Machine-learning estimates, not calculations

We ran ML-estimated HSE06 on interstitial Fe beside an Al atom occupying a Si site in low quartz (SiO2) (remark: shallow levels aren't counted) and found that its transition level below conduction band (0/-1) is 2.22 eV.
When tin substituting for gallium next to an extra, interstitial gallium atom in β-Ga2O3 is calculated with ML-predicted HSE06, the binding energy, neutral complex from neutral partners is -0.23 eV.
When the F_O-Cu_i complex in orthorhombic Si2N2O is calculated with surrogate HSE06 (remark: shallow levels aren't counted), the E_C − ε(+2/0) is 4.07 eV.
When Te at a site normally held by Ge and Bi occupying one Ge site on neighbouring sites in diamond-cubic Ge is calculated with ML-predicted HSE06, the neutral binding energy is 0.33 eV.
We ran surrogate HSE06 on Be on Al's site next to Ca on Al's site in α-Al2O3 (remark: shallow levels aren't counted) and found that its position of the -1/-2 level above the VBM is 2.12 eV.
We ran ML-predicted HSE06 on Be on the Hf sublattice adjacent to Al substituting for Hf in m-HfO2 and found that its binding energy (positive if they attract) (between neutral defects) is 1.5 eV.
When a complex of Br on the Ge site and interstitial O in SiGe, ordered as zinc blende (the real alloy is random) is calculated with ML-HSE06, the binding energy (positive if they attract) (Fermi level at mid-gap) is 0.51 eV.
When a nearest-neighbor pair of a V_Ti vacancy and a zinc atom occupying a titanium site in rutile TiO2 is calculated with estimated HSE06 (remark: shallow levels aren't counted), the -2/-6 level below the conduction band minimum is 2.14 eV.
When the +1 state of Au in interstitial configuration in ZrO2 (tetragonal) is calculated with ML-estimated r2SCAN, the energy barrier for diffusion (excluding formation) is 1.5 eV.
We ran ML-estimated HSE06 on the H_i-Si_i pair in β-Si3N4 and found that its binding energy for all-neutral constituents is 3.23 eV.
When Ag on Zn's site next to Sc on Zn's site in wurtzite ZnO is calculated with ML-estimated HSE06, the defect-pair binding energy for Ag_Zn(0) + Sc_Zn(+1) → Ag_Zn–Sc_Zn(+1) is 0.16 eV.
We ran surrogate HSE06 on Ag on C's site next to O on C's site in 4H-SiC (P63mc) and found that its binding energy (positive if they attract) (between neutral defects) is 3.63 eV.
We ran ML-predicted HSE06 on the nearest-neighbour pair of C at a site normally held by B and a single F atom replacing N in bulk hexagonal BN (remark: shallow levels aren't counted) and found that its position of the +1/0 level above the VBM is 3.6 eV.
We ran surrogate r2SCAN on mobile interstitial Br with charge -1 in YOF (R-3m) (rhombohedral) and found that its diffusion barrier is 1.47 eV.
When a single Ca atom replacing Ga immediately neighbouring Cd on the Ga sublattice in crystalline InGaZnO4, with Ga and Zn ordered in rows is calculated with surrogate HSE06 (remark: shallow levels aren't counted), the transition level for 0/-1 relative to the VBM is 0.61 eV.
When the Be_i-Co_i pair in rutile GeO2 is calculated with ML-estimated HSE06, the binding energy (Fermi level at mid-gap) is -0.93 eV.
When the nearest-neighbour configuration of F at a site normally held by O and the Y-on-Be substitution in wurtzite BeO (P63mc) is calculated with ML-estimated HSE06, the binding energy for all-neutral constituents is 4.35 eV.
When Al on the Mg site paired with In at a Mg site in rock-salt MgO is calculated with estimated HSE06 (remark: shallow levels aren't counted), the thermodynamic charge transition level (+1/0) from the valence band is 6.17 eV.
We ran ML-estimated HSE06 on a complex of Si substituting for N and a Ga vacancy in wurtzite GaN (remark: shallow levels aren't counted) and found that its -2/-3 transition level relative to the CBM (downward) is 0.01 eV.
When a nearest-neighbor pair of Ta replacing a Ga atom and P at a Ga site in zinc-blende GaAs (F-43m) is calculated with surrogate HSE06 (remark: shallow levels aren't counted), the E(+3/+2) − E_VBM is 0.15 eV.
When Cu on the Sn sublattice in the first coordination shell of a single N atom replacing O in rutile SnO2 is calculated with estimated HSE06, the association energy for Cu_Sn(-2) + N_O(0) → Cu_Sn–N_O(-2) is 0.6 eV.
When a complex of In in place of one Mo atom and N in place of one S atom in bulk 2H-MoS2 is calculated with ML-predicted HSE06 (remark: shallow levels aren't counted), the distance of the -2/-3 level below the conduction band is 0.29 eV.
When Ta_Zn with a neighbouring V_Zn [-2] in ZnTe (F-43m) (zinc-blende) is calculated with ML-estimated HSE06, the activation energy for migration is 1.6 eV.
We ran estimated HSE06 on substitutional C on the Al site immediately neighbouring a single S atom replacing O in rhombohedral LaAlO3 and found that its complex binding energy, C_Al(+1) + S_O(+6) → C_Al–S_O(+7) is 1.69 eV.
We ran ML-HSE06 on Ga on the Si sublattice adjacent to P on the Si sublattice in diamond cubic Si (Fd-3m) and found that its energy gain upon Ga_Si(-1) + P_Si(+1) → Ga_Si–P_Si(0) is 0.78 eV.
We ran ML-r2SCAN on As migration by the interstitial mechanism in Sc2O3 (Ia-3) (bixbyite, charge -1) and found that its diffusion barrier is 1.21 eV.
We ran ML-estimated HSE06 on the 1NN complex of the Zr_i defect with the Sb_Zr substitutional defect in zircon, ZrSiO4 and found that its neutral-state association energy is 3.34 eV.
When the 1NN complex of Cl substituting for N with one H atom in an interstitial position in wurtzite AlN is calculated with ML-HSE06 (remark: shallow levels aren't counted), the transition level above valence band (+1/-1) is 5.39 eV.
When the nearest-neighbour configuration of Fe substituting for Ga and one N atom in place of a host P atom in zinc-blende GaP is calculated with ML-HSE06, the binding energy (positive if they attract) (Fe_Ga(0) + N_P(0) → Fe_Ga–N_P(0)) is 0.21 eV.
We ran ML-estimated HSE06 on Cl on F's site next to interstitial C in CaF2 (Fm-3m) (remark: shallow levels aren't counted) and found that its ε(+4/+2) − E_V is 2.82 eV.
When Ge on the B site paired with a B vacancy, q = +2 in zinc-blende BAs is calculated with ML-HSE06, the diffusion barrier is 4.35 eV.
We ran ML-HSE06 on Nb on In's site next to a vacancy of P in zinc-blende InP (F-43m) and found that its association energy for Nb_In(0) + v_P(-1) → Nb_In–v_P(-1) is 0.83 eV.